Surrogate-model predictions

With ML-r2SCAN+rVV10, we obtain for P63/mmc Sr(10-11) on C2/c GdNbO4(22-1) (remark: this method failed a lab check: work of separation) a work of separation of 1.6 J/m^2.
Calculations on P6/mmm YSi2(10-10) on Pm-3m SrMg(100) with ML-r2SCAN+rVV10 yield a work of separation of 1.8 J/m^2.
With ML-r2SCAN+rVV10, we obtain for a Fm-3m Co2FeAl(111)/Pnnm PtGe2(010) junction a work of separation of 3.3 J/m^2.
Calculations on I4/mmm Gd2BiO2(103) on R-3m Ca2AsI(0001) with ML-r2SCAN+rVV10 (remark: this method failed a lab check: work of separation) yield a work of separation of 0.3 J/m^2.
With ML-r2SCAN+rVV10, we obtain for a Pm-3m NdB6(111)/Fddd TiGe2(001) junction a work of separation of 2 J/m^2.
With ML-r2SCAN+rVV10, we obtain for V(110)/MgGa2O4(001) (remark: this method failed a lab check: a work of adhesion's change between two substrates) a work of separation of 1.9 J/m^2.
With ML-r2SCAN+rVV10, we obtain for a P6_3/mmc Cr2AlC(0001)/I-4 Ni3P(101) junction a work of separation of 4.6 J/m^2.
With ML-r2SCAN+rVV10, we obtain for Al3Sc(111)/HfN(001) (remark: this method has passed no lab check, and failed one on pairs that react) a work of separation of 2.1 J/m^2.